| Formula | Symmetry | Theory | Debye temperature (ΘD) [K] |
|---|---|---|---|
| Cu7Sn3 | C2/m, monoclinic | ML-r²SCAN | 264 |